Predictions of a model fitted to DFT for materials that may not exist

ML-DFT-r2SCAN run on Sn2NiZn intermetallic (P4/mmm) finished: interband ε2 at 0.75 eV = 58
ML-DFT-r2SCAN run on C3ScO6 (Cmc21) finished: largest longitudinal piezoelectric charge coefficient = 4 pC/N
ML-r2SCAN+rVV10 shifted to the HSE06 gap run on Rb4Na3Cu2ReO8 (P-421c) finished: absorption coefficient at 589 nm from direct transitions = 0 per μm
ML-DFT-r2SCAN run on rubidium tin tungsten oxide Rb2SnW3O12 (C2) finished: energy separation between the two lowest conduction bands = 0.2 eV
ML-DFT-r2SCAN run on VCoIn2 (C2) finished: energy by which FM order is favored over the best competing order = -39 meV per magnetic atom
ML-r2SCAN with HSE06 band edges run on LiNbO3 (R3c), W on Nb's site (remark: further charges may be stable) finished: charge-state transition level (+/0) under the CBM = 0.9 eV
ML-r2SCAN+rVV10 run on P4/mmm TiAl(101) on P63/mmc Ru(10-11), fit 3 finished: shortest distance across the interface = 2.4 Å
ML-r2SCAN+rVV10 with HSE06 band edges run on As (P-1), substitutional O dopant (OAs), under the most favorable growth conditions for the defect (remark: further charges may be stable) finished: charge-state +1 formation energy (EF at the VB maximum) = 1.5 eV